Learned estimates of DFT results for materials that may not exist (not simulated directly):

Calculations on CsRbZn2InBr2F4 (space group P-1) with ML-r2SCAN+rVV10 yield an average electron effective mass of 1.06 m_e.
Calculations on orthorhombic V$_{13}$Al$_3$ (001) (space group Amm2, orthorhombic) with ML-r2SCAN yield a work function φ of 4.38 eV.
With ML-r2SCAN, we obtain for orthorhombic LaFe$_5$Al$_7$ (space group Imm2, orthorhombic) a plasma frequency of 3.04 eV.
Calculations on Sr3Al2O6 (space group Pa-3) with ML-r2SCAN+rVV10 yield an average electron effective mass of 0.45 m_e.